# A fitted model's guesses for known or invented materials (not calculations)

[ML-r²SCAN] Pb(SeCN)Cl (Pnma): C44 = 13.8 GPa
[ML-r²SCAN] Cd8Se7O (#216): square of the maximum thickness-mode electromechanical coupling factor = 1.16 %
[ML-r²SCAN] Ag2In2Te3S (#5): r2SCAN gap without SOC = 0.63 eV
[ML-r²SCAN] In2SiIr3 (#65): absorption cross section per unit volume of a small sphere in water from 700 to 1350 nm = 6.31 μm²/μm³
[ML-r2SCAN + spin-orbit coupling] BiSbCl6 (C2): valence-band spin splitting = 5.66 meV
[ML-r2SCAN+rVV10] ordered Mg0.5Zn0.5Te (#160), absolute temperature 300 K: heat-capacity-weighted anharmonic linewidth-to-frequency ratio in percent = 1.00
[ML-r²SCAN] intermetallic Y5RuIn4 (#123): logarithmic volume derivative of the magnetic moment = 1.30
[ML-r²SCAN] BaNb2N4 (Cc): optical anisotropy Δn = 0.190
[ML-r²SCAN] intermetallic Zn5Ni7Ir3Ru (#123): min. plasma freq. = 2.88 eV
[ML-r2SCAN+U and HSE06] lead manganese niobium oxide Pb3MnNb2O9 (#22): optical anisotropy Δn = 0.049
[ML-HSE06] beryllium vanadium oxide Be3V2O8 (#146): electronic contribution to the polarizability = 15.1 Å³ per formula unit
[ML-r²SCAN] Y2Hf3Cu19Ni15 (Cmmm): bare Drude plasma energy = 3.25 eV
[ML-r²SCAN] intermetallic Mg3Au4 (#139): C11 = 122 GPa
[ML-r2SCAN+rVV10] Y10Ge3Te2Se3S2 (#38): ε2 at 1.25 eV excluding the intraband (Drude) term = 8.0
[ML-r2SCAN + spin-orbit coupling] C8H6N6NiZn (#15): CB spin-splitting coefficient α = 0.0000 eV Å
[ML-HSE06 + spin-orbit coupling] In0.4375Ga0.5625As/Zn0.625Mg0.375Se heterojunction (substrate: GaAs(001)): estimated band gap of the second layer = 2.63 eV